Surrogate-model predictions

1. lanthanum(001)/scheelite-type calcium molybdate (112): surrogate r2SCAN+rVV10 (remark: this method failed a lab check: a work of adhesion's change between two substrates) work of separation (WoS) 1.7 J/m2
2. hexagonal NbAu₂(101̄0) grown on monoclinic arsenic telluride (001): surrogate r2SCAN+rVV10 (remark: this method failed a lab check: work of separation) work of interfacial separation 2.86 J/m2
3. WC-type zirconium monotelluride (101̄0) grown on tetragonal Ba₄Sb₂O(001): surrogate r2SCAN+rVV10 (remark: this method failed a lab check: work of separation) work of interfacial separation 0.57 J/m2
4. cubic titanium carbide (100) grown on orthorhombic calcium hydride (001): surrogate r2SCAN+rVV10 (remark: this method failed a lab check: work of separation) work of interfacial separation 1.02 J/m2
5. D03 triiron aluminide (100) grown on tetragonal InGaAs₂(112) [zincblende (110)]: surrogate r2SCAN+rVV10 (remark: this method failed a lab check: work of separation) work of interfacial separation 2.2 J/m2
6. tetragonal tetrapalladium sulfide (100) grown on α2-Ti₃Al(0001): surrogate r2SCAN+rVV10 work of interfacial separation 5.04 J/m2
7. tetragonal Hf₃Si₂(110) grown on bcc sodium(110): surrogate r2SCAN+rVV10 work of interfacial separation 1.49 J/m2
8. Pm-3m YB6(110) on Pnma PdSi(101): surrogate r2SCAN+rVV10 work of interfacial separation 2.35 J/m2
9. Fd-3m CoAl2O4(100) on Pm-3m BaSnO3(100): surrogate r2SCAN+rVV10 work of interfacial separation 2.18 J/m2
10. rhombohedral HgIn(101̄4) grown on monoclinic Nb₆C₅(111̄): surrogate r2SCAN+rVV10 work of interfacial separation 2.37 J/m2
11. orthorhombic ditungsten carbide (010) grown on MAX-phase Ti₂AlN(0001): surrogate r2SCAN+rVV10 work of interfacial separation 5.37 J/m2
12. rhombohedral La₄Ti₃O₁₂(0001) grown on tetragonal AgLaOS(001): surrogate r2SCAN+rVV10 work of interfacial separation 1.06 J/m2
13. cubic LaRu₂(100) grown on tetragonal molybdenum dioxide (100): surrogate r2SCAN+rVV10 work of interfacial separation 2.27 J/m2
14. tetragonal FeNi(100) grown on orthorhombic Sr₂SnS₄(100): surrogate r2SCAN+rVV10 (remark: this method failed a lab check: work of separation) work of interfacial separation 1.05 J/m2
15. rhombohedral gallium oxide (011̄2) grown on perovskite lanthanum rhodate (110): surrogate r2SCAN+rVV10 work of interfacial separation 2.15 J/m2
16. Fm-3m NdTe(100) on Cmcm TiSi2(010): surrogate r2SCAN+rVV10 work of interfacial separation 1.78 J/m2
17. hexagonal niobium disilicide (101̄0) grown on scheelite-type CaZnF₄(101): surrogate r2SCAN+rVV10 (remark: this method failed a lab check: work of separation) work of interfacial separation 1.67 J/m2
18. cubic LaPt₂(100) grown on tetragonal Ba₂HfS₄(001): surrogate r2SCAN+rVV10 (remark: this method failed a lab check: work of separation) work of interfacial separation 1.13 J/m2
19. cubic SrHg(100) grown on hexagonal tungsten diselenide (0001): surrogate r2SCAN+rVV10 (remark: this method failed a lab check: work of separation) work of interfacial separation 1.07 J/m2
20. tetragonal barium peroxide (001) grown on tetragonal lead titanate (210): surrogate r2SCAN+rVV10 work of interfacial separation 1.04 J/m2
21. monoclinic tantalum triselenide (101̄) grown on fcc rhodium(111): surrogate r2SCAN+rVV10 work of interfacial separation 1.23 J/m2
22. hexagonal BaAgP(101̄0) grown on silicon carbide (110) [F4̄3m]: surrogate r2SCAN+rVV10 work of interfacial separation 1.32 J/m2
23. Fd-3m SrPd2(100) on Pm-3m LiTl(100): surrogate r2SCAN+rVV10 work of interfacial separation 1.77 J/m2
24. L10 NbIr(110) grown on orthorhombic hafnium monosilicide (001): surrogate r2SCAN+rVV10 work of interfacial separation 3.97 J/m2
25. bcc tungsten(111) grown on monoclinic Bi₂In₄S₉(001): surrogate r2SCAN+rVV10 (remark: this method failed a lab check: work of separation) work of interfacial separation 2.73 J/m2
26. orthorhombic Ru₂Si(001) grown on cubic germanium(100): surrogate r2SCAN+rVV10 (remark: this method failed a lab check: work of separation) work of interfacial separation 3.41 J/m2
27. R-3m LiPb(01-12) on Fm-3m CoSi2(110): surrogate r2SCAN+rVV10 work of interfacial separation 1.62 J/m2
28. body-centered tetragonal indium(101) grown on trigonal BaMg₂P₂(0001): surrogate r2SCAN+rVV10 (remark: this method failed a lab check: work of separation) work of interfacial separation 0.79 J/m2
29. tetragonal tungsten monoboride (112) grown on bcc molybdenum(110): surrogate r2SCAN+rVV10 work of interfacial separation 5.04 J/m2
30. orthorhombic copper germanium telluride (010) grown on cubic carbon(110): surrogate r2SCAN+rVV10 (remark: this method failed a lab check: work of separation) work of interfacial separation 1.89 J/m2
31. bcc sodium(110) grown on cubic zinc gallate (110): surrogate r2SCAN+rVV10 (remark: this method failed a lab check: work of separation) work of interfacial separation 1.61 J/m2
32. tetragonal Hf₅Te₄(110) grown on orthorhombic Pd₂B(010): surrogate r2SCAN+rVV10 work of interfacial separation 1.79 J/m2